GeBN2Cl [P2_1, no. 4]
functional: ML-r²SCAN+rVV10
formation energy per atom: -0.85 eV atom⁻¹

Ba3Sr2Zn3In10Cu2 [P-42m, no. 111]
functional: ML-r2SCAN meta-GGA
formation energy per atom: -0.41 eV atom⁻¹

Li2V(PO4)F2 [C2/m, no. 12]
functional: ML-r²SCAN+U
formation energy per atom: -2.81 eV atom⁻¹

Ni3Zn2Ga [P-3m1]
functional: ML-r2SCAN meta-GGA
formation energy per atom: -0.30 eV atom⁻¹

Ag7CuI12 [R-3]
functional: ML-r2SCAN meta-GGA
formation energy per atom: -0.20 eV atom⁻¹

Fr4MnCl6 [I4/mmm]
functional: ML-r²SCAN+U+rVV10
formation energy per atom: -2.08 eV atom⁻¹

Ba8Sr3Ac4In18 [C2/m, no. 12]
functional: ML-r2SCAN meta-GGA
formation energy per atom: -0.58 eV atom⁻¹

Cu3Cr8SnS16 [R3m, no. 160]
functional: ML-r2SCAN meta-GGA
formation energy per atom: -0.90 eV atom⁻¹

Sr3Ga3Si2GeN9 [P2_1, no. 4]
functional: ML-r2SCAN meta-GGA
formation energy per atom: -0.98 eV atom⁻¹

Li5AgCd3Sb4 [P-4m2, no. 115]
functional: ML-r²SCAN+rVV10
formation energy per atom: -0.45 eV atom⁻¹

K2SrMg3Si3O11 [Cmcm]
functional: ML-r2SCAN meta-GGA
formation energy per atom: -2.99 eV atom⁻¹

LaSm2Zn3Ni2 [C2, no. 5]
functional: ML-r2SCAN meta-GGA
formation energy per atom: -0.37 eV atom⁻¹